Machine-learning estimates, not calculations

- Ru₅Si₃(010) (Pbam)/KLaS₂(10-11) (R-3m) stack: surrogate r2SCAN+rVV10 (remark: this method failed a lab check: work of separation) ideal work of separation (W_sep) 1.2 J/m2
- P63/mmc MnSb(10-10) on Im-3m Li(111): surrogate r2SCAN+rVV10 ideal work of separation (W_sep) 1.8 J/m2